* Sr2VReO6 (I4/m): ML-HSE06 estimated band gap 0.4 eV
* LuPrO2I2 (No. 99): ML-DD-r²SCANH (remark: 4f levels left out) estimated band gap 5.2 eV